Estimates for ideal, clean interfaces

| Compound | Theory | Remark | Work of interfacial separation [J/m^2] |
|---|---|---|---|
| film of iron (100) [Im-3m] on aluminum nitride (10-10) [P63mc] | estimated r2SCAN+rVV10 | this method failed a lab check: work of separation | 2.08 |
| Fm-3m Rh(111) on P63/mmc MnAs(10-10) | estimated r2SCAN+rVV10 | - | 3.04 |